Crystal & Symmetry & Case & Theory & Remark & Result \\
\hline
Al5C3N & P63/mmc & - & ML-DFT (r2SCAN) & - & formation energy -0.53 eV/atom \\
crystalline Cr3V electrode on amorphous HfO2 & - & - & ML-DFT (r2SCAN) & a learned potential made the glass; this method failed a lab check & effective work function 3.93 eV \\
CdSiAs2 & I-42d & (100) surface & an ML model of the study of adsorption in HSE06+D4 (starting from r2SCAN's structures) & - & adsorption energy of S by HSE06+D4 -1.23 eV \\
NiMgO2 & R-3m & - & ML-r2SCAN+U & without LO-TO splitting & highest zone-center phonon frequency 559 cm-1 \\
Pd3Na2KP2 & R-3m & - & ML-DFT (r2SCAN) & - & formation energy -0.51 eV/atom \\
Se-Te-Si glass (33 at.% Te and 20 at.% Si, balance Se) & - & - & an ML model of a learned potential & - & density 4.08 g/cm³ \\
Zr2SbS2 in bilayer form & - & - & ML-r2SCAN+rVV10 & this method failed a lab check & work of separation 0.375 J/m² \\
P6/mmm VB2(10-11) on F-43m BeSe(110) & - & - & ML-r2SCAN+rVV10 & this method failed a lab check & work of separation 0.71 J/m² \\
LaAl0.75Sc0.25O3–SrTi0.25Ge0.75O3 heterointerface (substrate: LaAl0.75Sc0.25O3(001)) & - & - & an ML model of a dielectric-dependent hybrid + SOC & this method failed a lab check & electron barrier from the first layer into the second -1.51 eV \\
3C-Ag(100) on a rosiaite-type PbSb2O6(11-20) substrate & - & - & ML-r2SCAN+rVV10 with HSE06 band edges & this method failed a lab check & electron barrier 1.33 eV \\
bismuthyl nitrate (BiO(NO3)) & P-1 & - & an ML model of an optimally tuned hybrid & - & estimated band gap 4.90 eV \\
Zr2Rh on Si(110) & - & - & ML-DFT (r2SCAN) & - & interface energy -0.46 J/m² \\
Mg2TeBr2 & R-3m & - & ML-DFT (r2SCAN) & - & electronic permittivity by r2SCAN 4.53 \\
TiN(110)/ML ZrSe2 contact & - & - & ML-r2SCAN+rVV10 with HSE06 band edges & this method failed a lab check & electron barrier 0.21 eV \\
FePt5Cu4 & P4/mmm & - & ML-DFT (r2SCAN) & - & plasma frequency 6.09 eV \\
Rb2KCuF6 & I4/m & - & ML-DFT (r2SCAN) & - & bulk modulus 40.7 GPa \\